{"formula": "In₀.₁₈₇₅Al₀.₆₂₅Ga₀.₁₈₇₅As₀.₃₇₅P₀.₆₂₅/Cd₀.₁₈₇₅Mg₀.₈₁₂₅S, coherently strained to (001)-oriented GaAs", "xc": "ML-HSE06 + spin-orbit coupling", "remark": "this method failed a lab check", "barrier height for electrons going from In₀.₁₈₇₅Al₀.₆₂₅Ga₀.₁₈₇₅As₀.₃₇₅P₀.₆₂₅ to Cd₀.₁₈₇₅Mg₀.₈₁₂₅S [eV]": 0.03}
{"formula": "Se₁₆H₂₀ISbO₂", "sg": "P-1, no. 2", "xc": "ML-r2SCAN+rVV10", "heat of formation [eV atom⁻¹]": -0.28}
{"formula": "ScLa5Ga7", "sg": "Imm2", "case": "(001) surface", "xc": "ML-RPBE", "C adsorption energy (RPBE) [eV]": 2.16}
{"formula": "AgMg(110) on yttrium orthovanadate (110)", "xc": "ML-r2SCAN+rVV10", "remark": "this method failed a lab check", "work of separation [J m-2]": 0.89}
{"formula": "hafnium scandium thallium telluride HfScTl₃Te₁₀", "sg": "R3, no. 146", "xc": "ML-r2SCAN", "modulus of rigidity [GPa]": 9.6}
{"formula": "Rb2AgP", "sg": "Cmcm", "xc": "ML-G0W0 with spin-orbit coupling", "estimated bandgap [eV]": 2.01}
{"formula": "barium lutetium copper selenide Ba₄Lu₆Cu₄Se₁₅", "sg": "P1, no. 1", "xc": "ML-r2SCAN", "estimated bandgap [eV]": 1.20}
{"formula": "strontium chromium oxide Sr₄Cr₄O₁₁", "sg": "Cmmm, no. 65", "xc": "ML-r2SCAN+U", "remark": "without LO-TO splitting", "highest optical phonon frequency at Γ [1/cm]": 747}